compound, space group, system, functional, remark, result
MgO7W2, "P2_1/m, #11", -, ML-DFT-r2SCAN, -, shear elastic modulus 46.5 GPa
cesium oxide (Cs2O), "Fm-3m, #225", (1 1 1) facet, ML-DFT-r2SCAN, -, IP 1.51 eV
In0.3125Ga0.6875As0.375P0.625/AlxGa1−xAs (x = 0.375) heterojunction (substrate: GaAs(001)), -, -, ML-HSE06 with spin–orbit coupling, this method failed a lab check, conduction-band offset (Al0.375Ga0.625As minus In0.3125Ga0.6875As0.375P0.625) 0.25 eV
Al0.25Ga0.75As0.625P0.375/Al0.75Ga0.25As0.9375P0.0625 heterojunction (substrate: GaP(001)), -, -, ML-HSE06 with spin–orbit coupling, this method failed a lab check, conduction-band offset (Al0.75Ga0.25As0.9375P0.0625 minus Al0.25Ga0.75As0.625P0.375) -0.29 eV
Rb3Zr3P7S25, P63, -, ML-r²SCAN+rVV10, -, average electron effective mass 5.1 m0
YInAg9Pd2Pt3, R3m, -, ML-DFT-r2SCAN, -, ħω_p 4.77 eV
CuF4Fr, "P4/mbm, #127", -, ML-DFT-r2SCAN, -, mh* 3.4 m0
Sc2SrTe, "Cmcm, #63", -, ML-r²SCAN+rVV10, -, shear elastic modulus 27.5 GPa
a-Si0.58Al0.35La0.07O1.79, -, -, an ML model of a learned potential, -, density 2.69 g/cm³
a-As8Sb7Se85, -, -, ML-r²SCAN+rVV10, a learned potential made the glass, Young's modulus 13.2 GPa
amorphous W61P39 oxide, -, -, ML-r²SCAN with HSE06's shift, a learned potential made the glass; this method failed a lab check, estimated Tauc gap 3.99 eV
MgSiN2(010) covered by Rh(001), -, -, ML-r²SCAN+rVV10 with HSE06 band edges, -, electron injection barrier 3.24 eV
"orthorhombic Hf3AlN(001)/hexagonal AlN(10-10) interface, fit 3", -, -, ML-r²SCAN+rVV10 with HSE06 band edges, this method failed a lab check, electron injection barrier 2.32 eV
Mn2InGaGe2O6, Pna21, -, ML-DFT-r2SCAN, -, ε∞ (r2SCAN) 5.33
calcium hafnium sulfide (CaHfS3), "Pnma, #62", "point defect Li_Ca, at the allowed chemical potentials that minimize its formation energy", ML-r²SCAN with HSE06 band edges, further charges may be stable, defect formation energy at mid-gap 0.50 eV
AsCuGa2Se2, "I-4m2, #119", point defect Ni_Cu, ML-r²SCAN with HSE06 band edges, further charges may be stable, (+1/0) thermodynamic transition level above the valence band edge 0.50 eV
a-S25Se28Si16Zr31, -, -, ML-r²SCAN+rVV10, a learned potential made the glass, Young's modulus 54 GPa
AlBa2Ge2Mg, "Imma, #74", -, ML-DFT-r2SCAN, -, formation enthalpy -0.52 eV atom⁻¹
Pt6SmZr, "Fm-3m, #225", -, ML-DFT-r2SCAN, -, bulk modulus B0 209 GPa
a-Ga0.55Al0.36B0.09OxNy (N/(N+O) = 0.45), -, -, ML-r²SCAN+rVV10, a learned potential made the glass, Young's modulus 146 GPa
BeCaMg, "Amm2, #38", -, ML-DFT-r2SCAN, -, shear elastic modulus 24.0 GPa
Zr3Cu4Si2/BeTe(001), -, -, ML-DFT-r2SCAN, -, specific interface energy γi 0.61 J/m^2
1L ZrNCl/TiTe2 interface, -, -, ML-r²SCAN+rVV10, -, unrelaxed work of adhesion 0.22 J/m^2
Cu2S2Sr, "I4/mmm, #139", -, ML-DFT-r2SCAN, -, estimated Eg 1.12 eV